Machine-learning estimates, not calculations

formula & theory & remark & result \\
\hline
Fd-3m Bi2Sn2O7(110) on F-43m GaSb(110) & ML-r²SCAN+rVV10 & - & ideal work of separation (W_sep) 0.6 J/m^2 \\
ThRh3 (100) covered by Re (0001) & ML-r²SCAN+rVV10 & - & ideal work of separation (W_sep) 5.03 J/m^2 \\
PdGe (011) covered by MoSi2 (101) & ML-r²SCAN+rVV10 & - & ideal work of separation (W_sep) 2.28 J/m^2 \\
CuInSe2 (101) covered by FeAl6 (100) & ML-r²SCAN+rVV10 & this method failed a lab check: work of separation & ideal work of separation (W_sep) 1.29 J/m^2 \\
LaPt2 (110) covered by LaRh2 (100) & ML-r²SCAN+rVV10 & - & ideal work of separation (W_sep) 2.93 J/m^2 \\
CoAl (110) on BaO-terminated cubic perovskite-structured BaSnO3 (001) & ML-r²SCAN+rVV10 & this method failed a lab check: a work of adhesion's change between two substrates & separation work 0.8 J/m^2 \\
Cu3TaS4 (110) covered by RbLuO2 (10-14) & ML-r²SCAN+rVV10 & - & ideal work of separation (W_sep) 1.18 J/m^2 \\
Pmc21 AlInN2(010) [wurtzite (10-10)] on I41/a BaMoO4(101) & ML-r²SCAN+rVV10 & - & ideal work of separation (W_sep) 0.73 J/m^2 \\